| Crystal | Symmetry | Case | Theory | Remark | Result |
|---|---|---|---|---|---|
| ErMn4Al8 | I4/mmm | - | ML-r2SCAN | - | unscreened plasma frequency 2.7 eV |
| amorphous Sb36Ge30Zr34 | - | - | ML-r²SCAN with HSE06's shift | a learned potential made the glass; this method failed a lab check | predicted Tauc gap 1.6 eV |
| β-Al1.25In0.25Ga0.5O3/β-Ga0.5Al1.5O3 heterojunction, strained to β-Al1.25In0.25Ga0.5O3 (−201) | - | - | an ML model of a dielectric-dependent hybrid + spin-orbit coupling | this method failed a lab check | hole barrier from β-Al1.25In0.25Ga0.5O3 into β-Al1.5Ga0.5O3 0.3 eV |
| YPdAu4 | R3m | - | ML-r2SCAN | - | unscreened plasma frequency 4.5 eV |
| KSr(CO3)F (potassium strontium carbonate fluoride) | P-6m2, #187 | - | ML-r2SCAN | - | low-frequency dielectric constant 7 |
| Ba2ZnWO6 | R-3m | (10-17) surface | ML-r²SCAN+rVV10 | - | ionization potential 5.1 eV |
| (10-1) AuRuTa2 surface | P2/m, #10 | - | ML-r2SCAN | - | r²SCAN ΔE_ads(H) -0.8 eV |
| (30-32) ZnSc2B6 surface | P6/mmm, #191 | - | ML-r2SCAN | - | work function φ 3.9 eV |
| amorphous Sn26Te74 | - | - | ML-r2SCAN | a learned potential made the glass | zero-frequency dielectric constant 42 |
| WTaCuO7 | P21, #4 | antisite tantalum on the oxygen sublattice (Ta_O), at the allowed chemical potentials that minimize its formation energy | ML-r²SCAN+rVV10 with HSE06 band edges | further charges may be stable | formation energy (EF = Eg/2) 3.6 eV |
| AuRb3Te2 | R-3c, #167 | temperature: 300 | ML-r²SCAN+rVV10 | - | isotropic average of the lattice thermal conductivity tensor at room temperature without isotopic disorder (phonon Boltzmann equation, r2SCAN meta-GGA) 0.6 W/m-K |
| Zn2CaRb2S4 | C2/m, #12 | - | ML-r²SCAN+rVV10 | - | predicted electronic band gap 2.8 eV |
| crystalline PtTa deposited on a-HfO2 | - | - | ML-r2SCAN | a learned potential made the glass | unrelaxed work of separation 3.6 J/m^2 |
| RbAlTe2 | I4/mcm | - | ML-r2SCAN | - | elastic shear modulus 13 GPa |
| amorphous As18Sb11Se71 | - | - | ML-r²SCAN+D3 | a learned potential made the glass | predicted band gap excluding tail states 1.4 eV |
| RhIrAlSc4Y3 | P-4m2, #115 | - | ML-r2SCAN | - | B0 75 GPa |
| Ni2Co2MgY | Imm2, #44 | - | ML-HSE06 | - | predicted electronic band gap 0.0 eV |
| Tl2CdPd2F8 | R-3m | - | ML-r²SCAN+rVV10 | - | predicted electronic band gap 1.8 eV |
| SnAgY3S7 | P63, #173 | neutral silver monovacancy (V_Ag), in the silver-rich limit | ML-r2SCAN | - | defect formation enthalpy ΔHf 1.2 eV |
| ordered Mg3Al2Te5.5Se0.5 | Pmmm, #47 | magnesium-site iron (Fe_Mg) | ML-r²SCAN with HSE06 band edges | further charges may be stable | transition level ε(+/0) measured from the VBM 0.4 eV |
| P-3m1 NiTe2(0001) on top of P63/mmc SrCuAs(10-10) | - | - | ML-r²SCAN+rVV10 | this method failed a lab check | ideal work of separation 0.8 J/m^2 |
| Ba8Cu4Ir4Au2O21 | Cm | - | ML-r2SCAN | without LO-TO splitting | highest phonon wavenumber at q = 0 (without LO–TO splitting) 725 cm⁻¹ |
| Ge0.46875Zn0.53125/Ge heterojunction, strained to InP (001) | - | - | ML-HSE06 + spin-orbit coupling | this method failed a lab check | hole barrier from Zn0.53125Ge0.46875 into Ge -0.2 eV |
| 2L-NiI2 (SG 166) | - | - | ML-r²SCAN+rVV10 | this method failed a lab check | W_sep 0.23 J/m^2 |